## junction between β-AlIn0.5Ga0.5O3 and β-Al0.75Ga1.25O3 grown on β-Al0.25Ga1.75O3(010)
an ML model of a dielectric-dependent hybrid+SOC results
remark: this method failed a lab check
conduction band lineup (second layer measured from the first layer): 0.8 eV

## La2SeO6 in I-42m
ML-r2SCAN+rVV10 results
formation energy per atom: -2.5 eV atom⁻¹

## Tl2Hg3S4 in C2/c
ML-r2SCAN+rVV10 results
electron effective mass: 0.4 m0

## bilayer NbMgTe2
ML-r2SCAN+rVV10 results
remark: this method failed a lab check
separation energy per unit area: 0.35 J m-2

## Ti16Sn3VO40 in P1
ML-DFT-r2SCAN results
m_h: 34 m0

## GaZr3Ni4 in C2/m
ML-r2SCAN, quasi-harmonic to first order results
α_V/3 at room temperature (r2SCAN): 10 ×10⁻⁶ K⁻¹

## MgTe2O5(010) covered by AlInP2(100) [zincblende (110)]
ML-r2SCAN+rVV10 results
remark: this method failed a lab check
work of separation per unit area: 1.1 J m-2

## HgZnS2(01-12) surface in R3m
ML-DFT-r2SCAN results
valence band maximum below the vacuum level: 6.0 eV

## YFeOs in Pnma, (301) surface
ML-DFT-r2SCAN results
energy of carbon adsorption with the regularized-restored SCAN (r²SCAN) functional: 0.9 eV

## CuZn2AlTe4 in I-42m, Si(Al), optimal growth conditions for forming the defect
ML-r2SCAN+rVV10 with HSE06 band edges results
remark: further charges may be stable
E_form (E_F at midgap): 1.0 eV

## Ba3P2O8(0001) covered by TiN(100)
ML-r2SCAN+rVV10 results
remark: this method failed a lab check
work of separation per unit area: 0.4 J m-2

## junction between Si0.5Ge0.5 and Si0.8125Ge0.125Sn0.0625 grown on Ge(001)
ML-HSE06+SOC results
remark: this method failed a lab check
valence band lineup (first layer measured from the second layer): 0.1 eV

## Sr3SbBiO3 in P63/mmc
ML-DFT-r2SCAN results
modulus of rigidity (G): 32 GPa

## Mo in Im-3m, dilute Zn solute
ML-DFT-r2SCAN results
solution energy relative to the elemental solute: 0.5 eV

## KTaOI4 in C2
ML-DFT-r2SCAN results
modulus of rigidity (G): 8 GPa

## P4/mmm CoPt(001) on C2/c SrSiO3(10-1)
ML-r2SCAN+rVV10 with HSE06 band edges results
remark: this method failed a lab check
electron injection barrier: 2.0 eV